Compound  Space group  System  Method  Remark  (+/0) charge transition level above the VBM [eV]
InGeSe  R-3m  Cl on Se's site  ML-HSE06  further charges may be stable  0.75
zinc monoselenide  F-43m  Se monovacancy (V_{Se})  ML-r2SCAN with HSE06 band edges  further charges may be stable  1.36
AgHg2InS4  I-42m  In monovacancy (V_{In})  ML-r2SCAN+rVV10 with HSE06 band edges  further charges may be stable  0.75
PtS  P42/m  interstitial H  ML-r2SCAN with HSE06 band edges  further charges may be stable  1.23